Estimated by a model fitted to DFT

- GaAs (space group F-43m), Nb interstitial [+5], zinc-blende: ML-predicted HSE06 migration energy 2.39 eV